Surrogate-model predictions

1. 4H-SiC (P63mc), Pt at a site normally held by Si and an extra O atom between lattice sites on neighbouring sites: surrogate HSE06 energy released by the reaction Pt_Si(+1) + O_i(+1) → Pt_Si–O_i(+2) 0.64 eV
2. alpha-Ge, Cl in place of one Ge atom paired with a C interstitial: ML-HSE06 (remark: shallow levels aren't counted) transition level above valence band (0/-1) 0.64 eV